Surrogate-model predictions for materials that may not exist.

Calculations on VTiPt6 (P4/mmm) with ML-r2SCAN yield a predicted bandgap energy of 0.00 eV.
With ML-r2SCAN with HSE06's shift, we obtain for a-AlZrSiON (22 at.% Al, 9.8 at.% Zr, 7.5 at.% Si, 47.4 at.% O and 13.4 at.% N) (remark: a learned potential made the glass; this method failed a lab check) a predicted optical band gap Eg from the Tauc plot of 4.29 eV.
With ML-r2SCAN, we obtain for a neutral Ti vacancy in ZrTi3Ga2C2 (P3m1) (Ti-rich) a defect formation enthalpy ΔHf of 5.14 eV.
Calculations on H20C8N4O3 (P-1) with ML-r2SCAN+rVV10 yield a valence-band hole effective mass of 11.4 m_0.
With ML-r2SCAN, we obtain for rhombohedral LaWN3 an electronic part of the relative permittivity at the r²SCAN level of 11.4.
Calculations on neutral V_Si in ZrCuSi (I4/mmm) (Si-rich regime) with ML-r2SCAN yield a defect formation enthalpy ΔHf of 3.22 eV.
Calculations on a-SiTiON (24 at.% Si, 12.9 at.% Ti, 41.6 at.% O and 21.5 at.% N) with ML-r2SCAN (remark: a learned potential made the glass) yield a ΔEf of -2.23 eV atom⁻¹.
Calculations on a (111) slab of Fe3ZrN (Pm-3m) with ML-r2SCAN yield an E_vac − EF of 4.51 eV.